Predictions of a model fitted to DFT for possibly hypothetical materials (not first-principles results).

Calculations on monoclinic CaCeInCl₅ (space group C2/c) with ML-HSE06 hybrid DFT yield a predicted band gap of 3.5 eV.

With ML-HSE06 hybrid DFT, we obtain for tetragonal Y₃SiN (space group P4/mbm) a predicted band gap of 0.0 eV.

With ML-HSE06 hybrid DFT, we obtain for cubic Ba₂MnTaS₆ (space group Fm3̄m) a predicted band gap of 0.0 eV.

Calculations on Sr3VS5 (space group P4212) with ML-HSE06 hybrid DFT yield a predicted band gap of 1.7 eV.

Calculations on TaOCl3 (space group P21/m) with an ML model of an optimally tuned hybrid with spin-orbit coupling yield a predicted band gap of 5.6 eV.

With ML-HSE06 hybrid DFT, we obtain for tetragonal ZrCd₈Sn₃Ge₄P₁₆ (space group I4̄) a predicted band gap of 1.7 eV.

Calculations on Ti3(AlO3)4 (space group R-3) with ML-HSE06 hybrid DFT yield a predicted band gap of 4.5 eV.

Calculations on triclinic C₁₂H₁₃ClO₄ (space group P1̄) with ML-HSE06 hybrid DFT yield a predicted band gap of 3.9 eV.

With ML-HSE06 hybrid DFT, we obtain for Zr15NbO32 (space group P1) a predicted band gap of 1.9 eV.

With ML-DD-r2SCANH with spin-orbit coupling, we obtain for trigonal Zr₆TeSeI₆Cl₈ (space group P3m1) a predicted band gap of 1.7 eV.

With ML-HSE06 with spin-orbit coupling, we obtain for YLaO3 (space group R32) a predicted band gap of 5.5 eV.

With ML-HSE06 hybrid DFT, we obtain for La8IrPd8Bi7 (space group F-43m) a predicted band gap of 0.1 eV.